Properties predicted by machine learning:

compound & symmetry & system & method & remark & formation energy with Fermi level at valence band top (charge -1) [eV] \\
\hline
Mg3ZnO4 & P-43m & interstitial H, in the growth that favours it most & ML-r²SCAN with HSE06 band edges & further charges may be stable & 6.51 \\
ordered AlSb$_{0.5}$As$_{0.5}$ & P$\bar{4}$m2 & samarium incorporated on the aluminum sublattice, Δμ at the growth limit of lowest defect ΔH$_{f}$ & ML-r²SCAN+rVV10 with HSE06 band edges & further charges may be stable & 4.03 \\
Cu2CdGeTe2Se2 & C2 & Sb on Ge's site, in the growth that favours it most & ML-r²SCAN+rVV10 with HSE06 band edges & further charges may be stable & 1.95 \\
CdZn4Te4Se & Imm2 & Li on Zn's site, in the growth that favours it most & ML-r²SCAN+rVV10 with HSE06 band edges & further charges may be stable & 0.92 \\
Na$_4$ThTe$_4$O$_{16}$ & C2/c, #15 & Nb$_{Th}$ center, in the growth limit that most favours this defect & ML-r²SCAN with HSE06 band edges & further charges may be stable & 5.97 \\
AgInTeS & Cc, #9 & Mg$_{In}$ center, in the growth limit that most favours this defect & ML-r²SCAN+rVV10 with HSE06 band edges & further charges may be stable & 1.48 \\
In$_2$Se$_3$ & Cc, #9 & Mg$_{In}$ center, in the growth limit that most favours this defect & ML-r²SCAN+rVV10 with HSE06 band edges & further charges may be stable & 1.31 \\
Mg3CdTe4 & P-4m2 & Cd on Te's site, in the growth that favours it most & ML-r²SCAN+rVV10 with HSE06 band edges & further charges may be stable & 5.01 \\
Zn$_2$GeO$_4$ & I4/mmm, #139 & V$_{Zn}$ center, in the growth limit that most favours this defect & ML-r²SCAN with HSE06 band edges & further charges may be stable & 4.28 \\
Ru$_2$Ge$_3$ & P-4c2, #116 & C$_{Ge}$ center, in the growth limit that most favours this defect & ML-r²SCAN with HSE06 band edges & further charges may be stable & 3.86 \\
CuCd$_2$InS$_4$ & I-42m, #121 & V$_{In}$ center, in the growth limit that most favours this defect & ML-r²SCAN with HSE06 band edges & further charges may be stable & 3.34 \\
SiAs$_4$Se$_8$ & F-43m, #216 & In$_{Si}$ center, in the growth limit that most favours this defect & ML-r²SCAN+rVV10 with HSE06 band edges & further charges may be stable & 0.49 \\
SiTe$_2$ & I-42d, #122 & Si$_{i}$ center, in the growth limit that most favours this defect & ML-r²SCAN+rVV10 with HSE06 band edges & further charges may be stable & 3.58 \\
In$_4$Si$_2$O$_7$S$_3$ & I4$_1$/amd, #141 & S$_{O}$ center, in the growth limit that most favours this defect & ML-r²SCAN with HSE06 band edges & further charges may be stable & 4.70 \\
Pb3ZrTi2O9 & Cm & interstitial Cu, in the growth that favours it most & ML-r²SCAN with HSE06 band edges & further charges may be stable & 6.06 \\
AgBi$_2$Se$_3$Cl & P2$_1$/m, #11 & As$_{Se}$ center, in the growth limit that most favours this defect & ML-r²SCAN+rVV10 with HSE06 band edges & further charges may be stable & 1.32 \\
Zn$_2$WO$_4$ & C2/c, #15 & N$_{O}$ center, in the growth limit that most favours this defect & ML-r²SCAN with HSE06 band edges & further charges may be stable & 1.33 \\
Zn3Si2Hg2As3P3 & I4122 & Si on Hg's site, in the growth that favours it most & ML-r²SCAN with HSE06 band edges & further charges may be stable & 3.12 \\
Ba6Ca15Mg3Sb4Se32 & P21/c & La on Ca's site, in the growth that favours it most & ML-r²SCAN+rVV10 with HSE06 band edges & further charges may be stable & 2.42 \\
BS2 & P21/c & Cl on S's site, in the growth that favours it most & ML-r²SCAN+rVV10 with HSE06 band edges & further charges may be stable & 3.55 \\
AgGaSe2 & I-42d & F on Se's site, in the growth that favours it most & ML-r²SCAN with HSE06 band edges & further charges may be stable & 2.80 \\
Fr$_2$Pt$_3$S$_4$ & Fmmm, #69 & S$_{Pt}$ center, in the growth limit that most favours this defect & ML-r²SCAN+rVV10 with HSE06 band edges & further charges may be stable & 2.87 \\
CaF$_2$ & Pnma, #62 & V$_{F}$ center, in the growth limit that most favours this defect & ML-r²SCAN with HSE06 band edges & further charges may be stable & 9.62 \\
GaNbO$_4$ & C2/m, #12 & Si$_{Ga}$ center, in the growth limit that most favours this defect & ML-r²SCAN with HSE06 band edges & further charges may be stable & 6.78 \\
Ca$_3$In$_2$Si$_3$O$_{12}$ & Ia-3d, #230 & Sn$_{In}$ center, in the growth limit that most favours this defect & ML-r²SCAN with HSE06 band edges & further charges may be stable & 6.16 \\
AgP$_{15}$ & P-1, #2 & O$_{P}$ center, in the growth limit that most favours this defect & ML-r²SCAN+rVV10 with HSE06 band edges & further charges may be stable & 2.82 \\
RbCuSe$_4$ & P2$_1$2$_1$2$_1$, #19 & F$_{Se}$ center, in the growth limit that most favours this defect & ML-r²SCAN+rVV10 with HSE06 band edges & further charges may be stable & 2.22 \\
InGeSe & R-3m & As on Se's site, in the growth that favours it most & ML-r²SCAN+rVV10 with HSE06 band edges & further charges may be stable & 1.01 \\
H$_{12}$C$_7$N$_3$ & Pnma, #62 & N$_{i}$ center, in the growth limit that most favours this defect & ML-r²SCAN with HSE06 band edges & further charges may be stable & 6.25 \\
LaY$_7$O$_{12}$ & C2/c, #15 & Zr$_{Y}$ center, in the growth limit that most favours this defect & ML-r²SCAN with HSE06 band edges & further charges may be stable & 6.05 \\
BGa$_3$As$_4$ & P-43m, #215 & O$_{As}$ center, in the growth limit that most favours this defect & ML-r²SCAN+rVV10 with HSE06 band edges & further charges may be stable & 4.32 \\
Ga2GeTe & I-42d & Ni on Ga's site, in the growth that favours it most & ML-r²SCAN+rVV10 with HSE06 band edges & further charges may be stable & 2.61 \\